Estimates, from a fitted model

# ML-estimated shear modulus G [GPa]; ML-estimated Debye temperature θ_D [kelvin]; ML-estimated thermal conductivity κ [W/m·K]; ML-estimated bulk modulus K [GPa]; ML-estimated enthalpy of formation [eV atom⁻¹]
Yb4SiO8 | 69, 420, 3.46, 158, -3.7
Eu2MgSb2 | 26.8, 210, 1.23, 40.4, -1.1
HfHg | 47.8, 210, 28.2, 112, -0.23
ZrO0.6As0.4 | 78, 390, 7.1, 168, -2.3
Mn3GeSi2 | 92, 570, 6.5, 146, -0.28
ZrPd2Ag | 54, 280, 38.2, 150, -0.62
Si0.98Al0.02O1.984H0.019 | 44.9, 600, 5.9, 57, -3.1
Mg2Ge0.418Si0.022Sn0.55N0.01 | 38.4, 400, 3.24, 48.0, -0.31
NaZnCl3 (Pnma) | 8.9, 210, 0.99, 19.0, -1.7
TbSi2C2 (P4/mbm) | 90, 540, 26.7, 130, -0.48
Cr2HfO8 (P-3m1) | 26.9, 330, 4.07, 46.7, -2.2
Ti3AlFe0.1C1.8 | 123, 730, 26.9, 164, -0.8
KSr3Ru3F19 | 20.3, 300, 1.16, 41.7, -2.8
Hg3Si | 7.3, 90, 14.0, 42.5, 0.12
CdBi | 13.2, 120, 10.2, 34.9, 0.01
La0.68Ce0.32Co2P2 | 81, 440, 4.18, 125, -1.0